Compound; Method; Remark; Valence offset (film less substrate) [eV]
KMgF₃(100)/SiC(100) [F-43m] interface, lattice match 2; ML-r²SCAN+rVV10 with HSE06 band edges; -; -5.1
CaI₂(0001)/LiI(100) interface, lattice match 2; ML-r²SCAN+rVV10 with HSE06 band edges; -; -0.7
Sc₂O₃(110)/InTaO₄(010) interface; ML-r²SCAN+rVV10 with HSE06 band edges; -; 0.4
YOF(0001)/AlGaN₂(110) [wurtzite (10-10)] interface, lattice match 2; ML-r²SCAN+rVV10 with HSE06 band edges; -; -1.6
In₆S₇(100)/BaSnO₃(110) interface; ML-r²SCAN+rVV10 with HSE06 band edges; -; 2.9
Fm-3m Cs2SnCl6(100) on F-43m NbRuSb(110); ML-r²SCAN+rVV10 with HSE06 band edges; -; -3.1
GeSb₂Te₄(0001)/LaCuOS(102) interface; ML-r²SCAN+rVV10 with HSE06 band edges; -; 0.3
AlInAs₂(001) [zincblende (100)]/MoSe₂(0001) interface; ML-r²SCAN+rVV10 with HSE06 band edges; -; 0.7
BP(110)/LaN(100) interface; ML-r²SCAN+rVV10 with HSE06 band edges; -; -0.8
Cmcm Ta3N5(001) on P3121 GeO2(10-10); ML-r²SCAN+rVV10 with HSE06 band edges; -; 2.4
BaF₂(110)/rhombohedral CuAlO₂(01-12) interface; ML-r²SCAN+rVV10 with HSE06 band edges; -; -4.4
P21/m HfSe3(001) on I4/mmm Ca4P2O(101); ML-r²SCAN+rVV10 with HSE06 band edges; -; -0.3
YCuS₂(100)/Ca₂Ga₂O₅(110) interface; ML-r²SCAN+rVV10 with HSE06 band edges; -; 1.4
HgCdO₂(100)/InGaAs₂(112) [zincblende (110)] interface; ML-r²SCAN+rVV10 with HSE06 band edges; -; -1.5
Fm-3m CaSe(100) on C2/m MgMoO4(110); ML-r²SCAN+rVV10 with HSE06 band edges; -; 3.1
CsH(100)/RbErS₂(0001) interface; ML-r²SCAN+rVV10 with HSE06 band edges; 4f levels left out; -0.3
CaGa₄O₇(20-1)/ZnTe(110) interface, lattice match 4; ML-r²SCAN+rVV10 with HSE06 band edges; -; -2.5
R3m Sb2TeSe2(0001) on P-3m1 CaMg2As2(10-11); ML-r²SCAN+rVV10 with HSE06 band edges; -; -0.7
SrS(100)/CoAl₂O₄(100) interface; ML-r²SCAN+rVV10 with HSE06 band edges; -; 0.6
LaInO₃(110)/SiSe₂(100) interface; ML-r²SCAN+rVV10 with HSE06 band edges; -; 0.1
Lu₂SiO₅(10-1)/WSe₂(0001) interface; ML-r²SCAN+rVV10 with HSE06 band edges; -; -2.8
I41/a SrMoO4(112) on R-3m NaN3(01-12); ML-r²SCAN+rVV10 with HSE06 band edges; -; -1.5
Ge₂As₂Te₅(0001)/rhombohedral Al₂O₃(01-12) interface; ML-r²SCAN+rVV10 with HSE06 band edges; -; 3.1
MgPSe₃(0001)/Si(100) interface; ML-r²SCAN+rVV10 with HSE06 band edges; -; -1.1
BeO(11-20)/InGaP₂(100) [zincblende (110)] interface; ML-r²SCAN+rVV10 with HSE06 band edges; -; -3.6
Li₂CeP₂(10-11)/Zr₂N₂S(0001) interface; ML-r²SCAN+rVV10 with HSE06 band edges; -; 0.3
B₆O(10-11)/Ge(100) interface; ML-r²SCAN+rVV10 with HSE06 band edges; -; -1.5
InGaP₂(100) [zincblende (110)]/RuS₂(100) interface; ML-r²SCAN+rVV10 with HSE06 band edges; -; 0.8
Fm-3m CaF2(111) on Fm-3m K2O(111), fit 2; ML-r²SCAN+rVV10 with HSE06 band edges; -; -6.7
LaN(100)/GeSe(100) interface; ML-r²SCAN+rVV10 with HSE06 band edges; -; -0.3
SrS(100)/SrCN₂(11-20) interface; ML-r²SCAN+rVV10 with HSE06 band edges; -; 0.4
SrZn₂As₂(0001)/ZnTe(110) interface; ML-r²SCAN+rVV10 with HSE06 band edges; -; 0.4